compound & space group & system & theory & remark & result \\
\hline
a-Mo$_{38}$Co$_{36}$B$_{26}$ (at.%) & - & - & ML-r2SCAN & a learned potential made the glass & density 8.91 g/cm3 \\
Rb2UAs2S6 & C2/m & - & ML-r2SCAN+rVV10 & - & estimated band gap E$_{g}$ 0.85 eV \\
SnBrF & P21/c & - & ML-r2SCAN & - & ε$_{∞}$ 4.01 \\
melt-quenched amorphous Ga$_{17}$As$_{5}$Se$_{9}$S$_{69}$ (at.%) & - & - & ML-HSE06 & a learned potential made the glass & estimated band gap E$_{g}$ excluding band-tail states 2.21 eV \\
Mg(0001) on a BaF$_{2}$(111) (fluorite structure) substrate & - & - & ML-r2SCAN+rVV10 & this method failed a lab check & interfacial cleavage energy 0.40 J m⁻² \\
(010)-oriented ZrMnNi surface & Amm2, no. 38 & - & ML-r2SCAN & - & specific surface energy 2.11 J m⁻² \\
Sr12RhSi5 & C2/m & Sr migration by the interstitial mechanism, path: the easiest & ML-r2SCAN+rVV10 on a learned potential's paths & - & migration energy 0.41 eV \\
ZrGe on 6H-SiC(0001) & - & - & ML-r2SCAN & - & interface energy per unit area 1.98 J m⁻² \\
Ca5As3 & Cmmm & (010) surface & ML-r2SCAN+rVV10 & - & specific surface energy 0.72 J m⁻² \\
KTa0.5Sb0.5O3/Ba0.5Ca0.5Zr0.25Hf0.75O3 on SrTiO3(001) & - & - & an ML model of a dielectric-dependent hybrid + spin-orbit coupling & this method failed a lab check & CBO (Ba$_{0.5}$Ca$_{0.5}$Zr$_{0.25}$Hf$_{0.75}$O$_{3}$ relative to KTa$_{0.5}$Sb$_{0.5}$O$_{3}$) 0.77 eV \\
NaSbO₃–K₀.₅Ag₀.₅NbO₃ heterointerface, coherently strained to (001)-oriented BiAl₀.₂₅Sc₀.₇₅O₃ & - & - & an ML model of a dielectric-dependent hybrid + spin-orbit coupling & this method failed a lab check & VBO (NaSbO$_{3}$ relative to K$_{0.5}$Ag$_{0.5}$NbO$_{3}$) -1.09 eV \\
largely disordered BaRe in contact with amorphous HfO$_{2}$, with 4.5 O/nm² at the interface & - & - & ML-r2SCAN & a learned potential made the glass & unrelaxed interfacial separation energy per unit area 2.66 J m⁻² \\